Fm-3m CaF2(111) on I-4 Cu2ZnSnS4(100) by ML-r²SCAN+rVV10 -> minimum atom–atom distance between film and substrate 2.3 angstrom